Estimated by a model fitted to DFT

hexagonal Tc(10-11)/L12-ordered CuAu3(111) was studied in estimated r2SCAN+rVV10, where its W_sep equals 4 J m-2.
orthorhombic Ag3Sn(100)/orthorhombic Pd3Te2(021) was studied in estimated r2SCAN+rVV10, where its W_sep equals 1.6 J m-2.
Within estimated r2SCAN+rVV10, hexagonal YB2(10-11)/face-centered cubic Pt(100) is found to have a W_sep of 4.6 J m-2.
β-ZrMo2O8(20-1)/hexagonal BN(0001) was studied in estimated r2SCAN+rVV10, where its W_sep equals 0.3 J m-2.
In(101) deposited on rutile-type GeO2(100) was studied in estimated r2SCAN+rVV10 (remark: this method failed a lab check: a work of adhesion's change between two substrates), where its W_sep equals 0.5 J m-2.
Pm-3n V3Ge(100) on P-6m2 MoP(0001) was studied in estimated r2SCAN+rVV10, where its W_sep equals 4.8 J m-2.
orthorhombic AuSn4(010)/tetragonal TaP(001) was studied in estimated r2SCAN+rVV10, where its W_sep equals 3 J m-2.
cubic C(111)/cubic PbSe(110) was studied in estimated r2SCAN+rVV10, where its W_sep equals 1.6 J m-2.
hexagonal AuSn(10-11)/monoclinic InTaO4(11-1) was studied in estimated r2SCAN+rVV10 (remark: this method failed a lab check: work of separation), where its W_sep equals 0.8 J m-2.
bct In(110)/anti-K2NiF4-type Ca4P2O(001) was studied in estimated r2SCAN+rVV10 (remark: this method failed a lab check: work of separation), where its W_sep equals 0.8 J m-2.
Within estimated r2SCAN+rVV10, Cu3Au-type HfIr3(111)/hexagonal NiAs(10-10) is found to have a W_sep of 3.3 J m-2.
Within estimated r2SCAN+rVV10, CuZn(110) deposited on Mo-terminated SrMoO3(001) (remark: this method has passed no lab check, and failed one on pairs that react) is found to have a W_sep of 1.6 J m-2.
orthorhombic BiTaO4(010)/rhombohedral LiCoO2(10-14) was studied in estimated r2SCAN+rVV10, where its W_sep equals 0.5 J m-2.
Within estimated r2SCAN+rVV10, hexagonal Zr(10-11)/tetragonal Nb5Ge3(110) is found to have a W_sep of 3.8 J m-2.
Within estimated r2SCAN+rVV10, Fm-3m Au(110) on R-3m KPrTe2(0001) (remark: this method failed a lab check: work of separation) is found to have a W_sep of 0.5 J m-2.
Within estimated r2SCAN+rVV10, I4/mcm SrS2(001) on I4/mcm KN3(001) is found to have a W_sep of 0.9 J m-2.